Output of a DFT surrogate

ML-HSE06 run on YCuOSe (P4/nmm), Zr-on-Y substitution (Zr_Y) (remark: further charges may be stable) finished: transition level above valence band (0/-1) = 2.1 eV
ML-r2SCAN with HSE06 band edges run on wurtzite-derived Zn2PN3, Li-on-Zn substitution (Li_Zn) (remark: further charges may be stable) finished: transition level above valence band (0/-1) = 0.4 eV
ML-r2SCAN with HSE06 band edges run on HfO2 (Pca21), Ho on Hf's site (remark: further charges may be stable; 4f levels left out) finished: transition level above valence band (0/-1) = 0.7 eV
ML-r2SCAN with HSE06 band edges run on Rb2TiSi3O9 (P6_3/m), Rb monovacancy (V_Rb) (remark: further charges may be stable) finished: transition level above valence band (0/-1) = 1.3 eV
ML-HSE06 run on Y4Th3Te12 (Cm), Sb-on-Te substitution (Sb_Te) (remark: further charges may be stable) finished: transition level above valence band (0/-1) = 0.2 eV
ML-r2SCAN with HSE06 band edges run on Na3Mg2NbO6 (C2/m), Ag-on-O substitution (Ag_O) (remark: further charges may be stable) finished: transition level above valence band (0/-1) = 4.0 eV
ML-r2SCAN+rVV10 with HSE06 band edges run on BaYAgSe3 (Cmcm), Rb on Ba's site (remark: further charges may be stable) finished: transition level above valence band (0/-1) = 0.0 eV
ML-r2SCAN with HSE06 band edges run on MgGe2O5 (P-1), interstitial O (remark: further charges may be stable) finished: transition level above valence band (0/-1) = 2.9 eV
ML-DD-RSH-CAM run on ZnInAlO4 (Cmcm), Fe-on-Zn substitution (Fe_Zn) (remark: further charges may be stable) finished: transition level above valence band (0/-1) = 5.4 eV
ML-HSE06 run on RbHoMg3Cd4Te9 (Ccce), Na-on-Cd substitution (Na_Cd) (remark: further charges may be stable; 4f levels left out) finished: transition level above valence band (0/-1) = 0.2 eV
ML-HSE06 run on TiAs2O7 (C2/c), Nb-on-Ti substitution (Nb_Ti) (remark: further charges may be stable) finished: transition level above valence band (0/-1) = 4.1 eV
ML-HSE06 run on Sr2HfO4 (Pbam), N-on-O substitution (N_O) (remark: further charges may be stable) finished: transition level above valence band (0/-1) = 2.1 eV
ML-r2SCAN+rVV10 with HSE06 band edges run on NdAgThTe4 (P2/m), Th monovacancy (V_Th) (remark: further charges may be stable; 4f levels left out) finished: transition level above valence band (0/-1) = 0.3 eV
ML-r2SCAN with HSE06 band edges run on BaGeSi3O9 (P-6c2), Ga on Ge's site (remark: further charges may be stable) finished: transition level above valence band (0/-1) = 1.6 eV
ML-r2SCAN with HSE06 band edges run on LiBa2ReN4 (P2_1/m), K-on-Ba substitution (K_Ba) (remark: further charges may be stable) finished: transition level above valence band (0/-1) = 0.6 eV
ML-r2SCAN+rVV10 with HSE06 band edges run on ordered InAs0.5P0.5 (P-4m2), Mg-on-In substitution (Mg_In) (remark: further charges may be stable) finished: transition level above valence band (0/-1) = 0.0 eV
ML-HSE06 run on InAs (F-43m), N-on-As substitution (N_As) (remark: further charges may be stable) finished: transition level above valence band (0/-1) = 0.9 eV
ML-DD-RSH-CAM run on GaPO2S2 (C2), antisite P on the S sublattice (P_S) (remark: further charges may be stable) finished: transition level above valence band (0/-1) = 3.2 eV
ML-HSE06 run on Sr2BiScO6 (P21/c), Mn on Sc's site (remark: further charges may be stable) finished: transition level above valence band (0/-1) = 2.5 eV
ML-HSE06 run on Sr4SbAsO (I4mm), Ni-on-Sr substitution (Ni_Sr) (remark: further charges may be stable) finished: transition level above valence band (0/-1) = 0.5 eV
ML-r2SCAN+rVV10 with HSE06 band edges run on Sr2MgP2 (Cmc21), C on P's site (remark: further charges may be stable) finished: transition level above valence band (0/-1) = 0.9 eV
ML-HSE06 run on ordered Cd0.75Zn0.25Te (I-42m), Li-on-Zn substitution (Li_Zn) (remark: further charges may be stable) finished: transition level above valence band (0/-1) = 0.0 eV
ML-r2SCAN with HSE06 band edges run on P4ON6 (Pnnm), N monovacancy (V_N) (remark: further charges may be stable) finished: transition level above valence band (0/-1) = 2.8 eV
ML-r2SCAN+rVV10 with HSE06 band edges run on ScOCl (Pmmn), Mg on Sc's site (remark: further charges may be stable) finished: transition level above valence band (0/-1) = 1.2 eV